{"compound": "CaZn₂P₂", "space_group": "P-3m1", "system": "antisite zinc on the phosphorus sublattice", "method": "ML-r2SCAN+rVV10 with HSE06 band edges", "remark": "further charges may be stable", "(0/-) defect level above the top of the valence band [eV]": 0.8}
{"compound": "BaTiV₂O₈", "space_group": "I-4m2", "system": "titanium vacancy defect", "method": "ML-r2SCAN with HSE06 band edges", "remark": "further charges may be stable", "(0/-) defect level above the top of the valence band [eV]": 1.6}
{"compound": "Cu2SiSe3", "space_group": "Cc", "system": "N on Se's site", "method": "ML-r2SCAN with HSE06 band edges", "remark": "further charges may be stable", "(0/-) defect level above the top of the valence band [eV]": 0.0}
{"compound": "ordered SiSe₁.₅S₀.₅", "space_group": "Cm", "system": "fluorine substitutional on sulfur", "method": "ML-DD-RSH-CAM", "remark": "further charges may be stable", "(0/-) defect level above the top of the valence band [eV]": 2.5}
{"compound": "NaCd₂AlTe₄", "space_group": "I-42m", "system": "tellurium vacancy defect", "method": "ML-HSE06", "remark": "further charges may be stable", "(0/-) defect level above the top of the valence band [eV]": 1.9}
{"compound": "ordered In₀.₈₇₅Al₀.₁₂₅P", "space_group": "F-43m", "system": "magnesium substitutional on aluminum", "method": "ML-HSE06", "remark": "further charges may be stable", "(0/-) defect level above the top of the valence band [eV]": 0.0}
{"compound": "ordered Sr₀.₅Ca₀.₅Al₂C₂", "space_group": "Pnma", "system": "tin substitutional on aluminum", "method": "ML-r2SCAN with HSE06 band edges", "remark": "further charges may be stable", "(0/-) defect level above the top of the valence band [eV]": 1.6}
{"compound": "Ag4Mo5O17", "space_group": "P-1", "system": "interstitial O", "method": "ML-HSE06", "remark": "further charges may be stable", "(0/-) defect level above the top of the valence band [eV]": 1.2}
{"compound": "InGeO₃", "space_group": "P-31m", "system": "nitrogen substitutional on oxygen", "method": "ML-r2SCAN with HSE06 band edges", "remark": "further charges may be stable", "(0/-) defect level above the top of the valence band [eV]": 1.8}
{"compound": "MgCd2Te3", "space_group": "Cc", "system": "N on Te's site", "method": "ML-r2SCAN+rVV10 with HSE06 band edges", "remark": "further charges may be stable", "(0/-) defect level above the top of the valence band [eV]": 0.1}
{"compound": "ordered GeTe₀.₅Se₀.₅", "space_group": "I-42d", "system": "selenium vacancy defect", "method": "ML-r2SCAN+rVV10 with HSE06 band edges", "remark": "further charges may be stable", "(0/-) defect level above the top of the valence band [eV]": 0.2}
{"compound": "HfO2", "space_group": "P21/c", "system": "Zr on Hf's site", "method": "ML-HSE06", "remark": "further charges may be stable", "(0/-) defect level above the top of the valence band [eV]": 5.6}